Predictions of a model fitted to DFT for real and hypothetical materials (not calculations)

1L PtTe2 on an Os(0001) electrode was studied in ML-r2SCAN+rVV10 with HSE06 band edges (remark: this method failed a lab check), where its n-type Schottky barrier height equals 1.02 eV.
Within ML-r2SCAN+rVV10 with HSE06 band edges, 1L GaTe on a NbSe2 electrode (remark: this method failed a lab check) is found to have an n-type Schottky barrier height of 1.68 eV.
Within ML-r2SCAN+rVV10 with HSE06 band edges, monolayer GeSe on Ni(111) (remark: this method failed a lab check) is found to have an n-type Schottky barrier height of 0.88 eV.
1L MoSe2 on a Ti3C2Cl2 electrode was studied in ML-r2SCAN+rVV10 with HSE06 band edges (remark: this method failed a lab check), where its n-type Schottky barrier height equals 0.82 eV.
Within ML-r2SCAN+rVV10 with HSE06 band edges, 1L ZrS2 on a Bi(01-12) electrode (remark: this method failed a lab check) is found to have an n-type Schottky barrier height of 0.29 eV.
1L TiS3 on an In(101) electrode was studied in ML-r2SCAN+rVV10 with HSE06 band edges (remark: this method failed a lab check), where its n-type Schottky barrier height equals 0.18 eV.
Within ML-r2SCAN+rVV10 with HSE06 band edges, 1L Sb2Te3 on a Cr(110) electrode (remark: this method failed a lab check) is found to have an n-type Schottky barrier height of -0.23 eV.
Within ML-r2SCAN+rVV10 with HSE06 band edges, 1L TiS3 on a Zn(10-10) electrode (remark: this method failed a lab check) is found to have an n-type Schottky barrier height of 0.21 eV.
Within ML-r2SCAN+rVV10 with HSE06 band edges, monolayer GeS on Ir(111) (remark: this method failed a lab check) is found to have an n-type Schottky barrier height of 1.02 eV.
Within ML-r2SCAN+rVV10 with HSE06 band edges, 1L SnSe2 on an Ir(100) electrode (remark: this method failed a lab check) is found to have an n-type Schottky barrier height of 0.27 eV.
1L arsenene on a NiAl(110) electrode was studied in ML-r2SCAN+rVV10 with HSE06 band edges (remark: this method failed a lab check), where its n-type Schottky barrier height equals 0.66 eV.
monolayer Bi2Se3 on Tl(0001) was studied in ML-r2SCAN+rVV10 with HSE06 band edges (remark: this method failed a lab check), where its n-type Schottky barrier height equals -0.89 eV.